Surrogate-model predictions

cubic HfO2 (111)/CrGeTe3 (0001) by surrogate r2SCAN+rVV10 → work of separation 0.3 J/m²
SrHg (100)/hexagonal ZnS (10-10) [4H polytype] by surrogate r2SCAN+rVV10 (remark: this method failed a lab check: work of separation) → work of separation 1.5 J/m²
Cmcm CrB(010) on I4mm BaSrTi2O6(110) [perovskite (100)] by surrogate r2SCAN+rVV10 (remark: this method failed a lab check: work of separation) → work of separation 4.6 J/m²
XeF2 (101)/In4Sn3O12 (001) by surrogate r2SCAN+rVV10 → work of separation 0.5 J/m²
TiRu (100)/Mg2SiO4 (100) by surrogate r2SCAN+rVV10 (remark: this method failed a lab check: work of separation) → work of separation 1.6 J/m²
Pm-3m YbIn(111) on P63/mmc MoTe2(0001) by surrogate r2SCAN+rVV10 (remark: this method failed a lab check: work of separation) → work of separation 0.8 J/m²
P212121 BaSiO3(001) on C2/c SrGa4O7(100) by surrogate r2SCAN+rVV10 → work of separation 1.7 J/m²
Ni3P (100)/XeF3 (11-1) by surrogate r2SCAN+rVV10 (remark: this method failed a lab check: work of separation) → work of separation 3.1 J/m²
P63/mmc Mg(10-10) on Pnma Sr2Si(100) by surrogate r2SCAN+rVV10 (remark: this method failed a lab check: work of separation) → work of separation 0.9 J/m²
LaBi (100)/Ti5Se4 (100) by surrogate r2SCAN+rVV10 → work of separation 0.7 J/m²
VRh3 (110)/SnO2 (100) by surrogate r2SCAN+rVV10 (remark: this method failed a lab check: work of separation) → work of separation 3 J/m²
rhombohedral BaTiO3 (11-20)/ZnAl2O4 (110) by surrogate r2SCAN+rVV10 → work of separation 2.8 J/m²